| Compound | Space group | Theory | Unscreened free-electron (Drude) plasma energy [eV] |
|---|---|---|---|
| orthorhombic CaCuPt4 | Cmmm | ML-DFT (r2SCAN) | 4.91 |
| monoclinic RuIrTe4 | C2/m | ML-r²SCAN+rVV10 | 3.03 |
| Sc2MnZn | P4/mmm | ML-DFT (r2SCAN) | 4.50 |
| tetragonal Mn3Nb2CrCo15Pt12 | P4/mmm | ML-DFT (r2SCAN) | 3.58 |
| monoclinic Mn2RhPd6 | C2/m | ML-DFT (r2SCAN) | 3.41 |
| tetragonal TaPt6Ag | P4/mmm | ML-DFT (r2SCAN) | 4.60 |
| orthorhombic Zr2CoNiAl | Imm2 | ML-DFT (r2SCAN) | 3.46 |
| orthorhombic Y2Ir3As4 | Cmce | ML-DFT (r2SCAN) | 2.75 |
| HfTaMo4 | P-6 | ML-DFT (r2SCAN) | 5.89 |
| tetragonal Ba2CePt4Hf3 | P-4m2 | ML-DFT (r2SCAN) | 2.92 |
| tetragonal ordered Ni3Sn0.75Si0.25 | P4/mmm | ML-DFT (r2SCAN) | 1.87 |
| monoclinic Ba3Mg2Sb2 | C2/m | ML-r²SCAN+rVV10 | 1.57 |
| tetragonal MgTiPt6 | P4/mmm | ML-DFT (r2SCAN) | 4.56 |
| monoclinic VRu2Ir8 | C2/m | ML-DFT (r2SCAN) | 5.28 |
| rhombohedral Ca2GaAl6Si4 | R-3m | ML-DFT (r2SCAN) | 3.69 |
| orthorhombic Sc2Zn3Ga | Fmmm | ML-DFT (r2SCAN) | 4.51 |
| Mg3Pd4 | R-3 | ML-DFT (r2SCAN) | 5.06 |
| Hf6Te4Se2F3 | P-4m2 | ML-DFT (r2SCAN) | 2.59 |
| triclinic CuIn3Si2 | P-1 | ML-DFT (r2SCAN) | 5.20 |
| AuMg2 | I4/mcm | ML-DFT (r2SCAN) | 6.72 |
| Ga48Si2Sn8Rh9 | Pm | ML-DFT (r2SCAN) | 3.76 |
| orthorhombic Sc2Ga | Pnma | ML-DFT (r2SCAN) | 2.11 |
| monoclinic Te5Ge7 | C2/m | ML-DFT (r2SCAN) | 1.90 |
| monoclinic CaZn11Ga2Ag | P2/m | ML-DFT (r2SCAN) | 5.42 |